## Mg4Cu2Ni7P9 (R3m)
ML-r²SCAN results
estimated bandgap: 0.00 eV

## Ag6PdGe (Amm2)
ML-r²SCAN results
free-carrier plasma frequency: 5.73 eV

## monoclinic calcium indium iron oxide (Ca3InFeO6) (C2/c)
ML-r²SCAN results
bulk elastic modulus: 125 GPa

## monoclinic Ag2CdSiTeS3 (Cm)
ML-r2SCAN+rVV10 results
effective mass of holes: 0.82 m_0

## trigonal K2SnSe2S (P-3)
ML-r2SCAN+rVV10 results
estimated bandgap: 2.16 eV

## Ba13Si5 (Pm), (101) surface
ML-r²SCAN results
surface energy per unit area: 0.40 J/m²

## triclinic C12H14N2O4Zn (P-1)
ML-r2SCAN+rVV10 results
electron band mass: 7.2 m_0

## a-Sn0.81Si0.11La0.08O1.96
ML-r2SCAN+rVV10 results
remark: a learned potential made the glass
elastic modulus (E): 113 GPa

## monoclinic Bi4Cu8O4S7 (P2/m), (100) facet
ML-r2SCAN+rVV10 results
surface energy per unit area: 0.53 J/m²

## CsSmMnSe3 (Cmcm)
ML-r2SCAN0 results
remark: 4f levels left out
estimated bandgap: 4.05 eV

## WCr47C48 (P-62m)
ML-r²SCAN results
G-modulus: 236 GPa

## monoclinic La4Si2O8NF (P21)
ML-r2SCAN and HSE06 results
static dielectric constant ε_0: 18.6